Output of a DFT surrogate:

CrInGa5AgO11 (P1)
functional: ML-r2SCAN+U
bulk modulus: 165 GPa

RbSi3BiSe2S4 (P21/c)
functional: ML-r2SCAN+rVV10
effective mass of holes: 2.44 m_0

YGa2 on Si(111), with segregated Al
functional: ML-r2SCAN with HSE06 band edges
remark: this method failed a lab check
n-SBH: 0.42 eV

Mg6Ti8N7 (P-31m)
functional: ML-DFT-LDA
formation energy per atom: -1.35 eV atom⁻¹

amorphous Si54Al42Y4 oxide
functional: ML-HSE
remark: a learned potential made the glass
estimated bandgap with tail states: 5.76 eV

non-crystalline Se0.5Sn0.38As0.12
functional: ML-r2SCAN+D3
remark: a learned potential made the glass
formation energy: -0.23 eV atom⁻¹

NaIn3S5 (C2/m), (100) surface, from the bulk band edges
functional: ML-HSE
VBM depth below vacuum: 6.67 eV

non-crystalline N0.79B0.16Ti0.05
functional: ML-r²SCAN
remark: a learned potential made the glass; the modulus is about 15% above a fully relaxed glass's
elastic modulus (E): 54 GPa

NbMoAs2S4 (P21/c)
functional: ML-GGA-PBEsol
formation energy per atom: -0.72 eV atom⁻¹

non-crystalline Se0.31Te0.3Si0.21Sb0.1Ga0.08
functional: ML-r2SCAN+D3
remark: a learned potential made the glass
estimated Eg excluding tail states: 1.57 eV

Cmcm NbB(010) on P4/nmm PrOCl(001)
functional: ML-r2SCAN+rVV10 with HSE06 band edges
remark: this method failed a lab check; 4f levels left out
n-SBH: 1.37 eV

Si0.25Ge0.71875Sn0.03125/Si heterojunction on a (110) Si substrate
functional: ML-HSE06 + spin-orbit coupling
remark: this method failed a lab check
CBO (Si relative to Si0.25Ge0.71875Sn0.03125): -0.03 eV

NbAs(103) on top of monoclinic HfO2(11-1), coincidence cell 3
functional: ML-r2SCAN+rVV10 with HSE06 band edges
remark: this method failed a lab check
n-SBH: 2.09 eV

Cu3Au(111) bonded to ScPO4(100) (zircon structure)
functional: ML-r2SCAN+rVV10 with HSE06 band edges
n-SBH: 2.20 eV

Mn8CrTi4Si16S51 (P1)
functional: ML-r2SCAN+U+rVV10
estimated bandgap energy: 0.43 eV

CaSnO3 (calcium stannate) (Amm2)
functional: ML-HSE
ε_inf: 3.60

non-crystalline aluminum silicon hafnium oxynitride (Si/(Al+Si+Hf) = 0.13, Hf/(Al+Si+Hf) = 0.09, N/(N+O) = 0.5)
functional: ML-r2SCAN+rVV10
remark: a learned potential made the glass
mass density: 3.91 g/cc

SrTiO3/PbHfO3 on NdGaO3(001)
functional: an ML model of a dielectric-dependent hybrid + spin-orbit coupling
remark: this method failed a lab check
CBO (PbHfO3 relative to SrTiO3): 0.32 eV

InAs0.625P0.375/InAs on GaAs(001)
functional: ML-HSE06 + spin-orbit coupling
remark: this method failed a lab check
VBO (InAs0.625P0.375 relative to InAs): -0.20 eV

non-crystalline Se0.76Si0.12Al0.12
functional: ML-r²SCAN
remark: a learned potential made the glass
εs: 7.6

Ca2Mg3O5 (C2/c)
functional: ML-r²SCAN
estimated bandgap energy: 4.81 eV

BaGa2SiAs4 (I-42m), phosphorus on the silicon site (P_Si), at the defect's most favorable μ limit
functional: ML-r2SCAN with HSE06 band edges
remark: further charges may be stable
defect formation energy at mid-gap: 0.79 eV

CaSrIrSi (R3m)
functional: ML-r2SCAN+rVV10
shear modulus G: 12.2 GPa

Zn2In2S5 (R3m), Li on Zn's site
functional: ML-r2SCAN+rVV10 with HSE06 band edges
remark: further charges may be stable
acceptor level (−/0) above Ev: 0.15 eV